Rough figures, taken from calculations and perturbed at random

α-quartz silicon(IV) oxide, Li interstitial adjacent to a substitutional C impurity at the Si site by approximate hybrid DFT (HSE06) (remark: C_Si–Li_i can rearrange into a lower defect) -> pairing energy (positive if bound) for neutral pair from neutral constituents 2.23 eV
gallium mononitride, H interstitial adjacent to a substitutional Fe impurity at the Ga site by approximate hybrid DFT (HSE06) -> pairing energy (positive if bound) for Fermi energy at the valence band edge 0.23 eV
4H-carborundum, substitutional vanadium impurity at the Si site adjacent to a substitutional Ga impurity at the Si site by approximate hybrid DFT (HSE06) -> pairing energy (positive if bound) for (Ga(Si)–vanadium(Si)) (q = -2) from Ga(Si) (q = -1) + vanadium(Si) (q = -1) -0.29 eV
elemental silicon, Sn on a lattice site adjacent to N on a lattice site by approximate hybrid DFT (HSE06) -> pairing energy (positive if bound) for Fermi energy at the conduction band edge 0.64 eV
monoclinic zirconium(IV) oxide in P21/c, substitutional La impurity at the Zr site adjacent to a substitutional F impurity at the O site by approximate hybrid DFT (HSE06) -> pairing energy (positive if bound) for Fermi energy at mid-gap 0.42 eV
wurtzite AlN in P63mc, B on Al's site next to a vacancy of N by approximate hybrid DFT (HSE06) (remark: B_Al–v_N can rearrange into a lower defect) -> pairing energy (positive if bound) for (B(Al)–V(N)) (q = +1) from B(Al) (q = 0) + V(N) (q = +1) 1.12 eV
ordered Hf0.5Zr0.5O2 in Pc, substitutional Sc impurity at the Hf site adjacent to a substitutional C impurity at the O site, modeled as an ordered alloy by approximate hybrid DFT (HSE06) -> pairing energy (positive if bound) for (C(O)–Sc(Hf)) (q = +2) from C(O) (q = +3) + Sc(Hf) (q = -1) 1.14 eV
monoclinic hafnium(IV) oxide in P21/c, substitutional Ti impurity at the Hf site adjacent to a substitutional Ca impurity at the Hf site by approximate hybrid DFT (HSE06) (remark: the host may rearrange around Ca_Hf–Ti_Hf(+2); the host may rearrange around Ca_Hf(0)) -> pairing energy (positive if bound) for (Ca(Hf)–Ti(Hf)) (q = +2) from Ca(Hf) (q = 0) + Ti(Hf) (q = +1) + h⁺ 0.62 eV
2H-tungsten(IV) selenide, H interstitial adjacent to a H interstitial by approximate hybrid DFT (HSE06) -> pairing energy (positive if bound) for neutral pair from neutral constituents 1.89 eV
beta-gallium sesquioxide in C2/m, substitutional Zr impurity at the Ga site adjacent to a substitutional Li impurity at the Ga site by approximate hybrid DFT (HSE06) -> pairing energy (positive if bound) for Fermi energy at the conduction band edge 0.95 eV
α-aluminum(III) oxide in R-3c, vacancy on the O sublattice adjacent to a substitutional Hf impurity at the Al site by approximate hybrid DFT (HSE06) -> pairing energy (positive if bound) for (Hf(Al)–V(O)) (q = -3) from Hf(Al) (q = -1) + V(O) (q = -2) 3.63 eV
c-boron nitride, H interstitial adjacent to a substitutional O impurity at the N site by approximate hybrid DFT (HSE06) -> pairing energy (positive if bound) for Fermi energy at mid-gap 0.02 eV
rutile titanium(IV) oxide, H interstitial adjacent to a vacancy on the Ti sublattice by approximate hybrid DFT (HSE06) (remark: sensitive to the host's soft mode) -> pairing energy (positive if bound) for Fermi level at the host's own trapped electron's level 0.26 eV
germanium, lattice vacancy adjacent to In on a lattice site by approximate hybrid DFT (HSE06) -> pairing energy (positive if bound) for Fermi energy at mid-gap 1.32 eV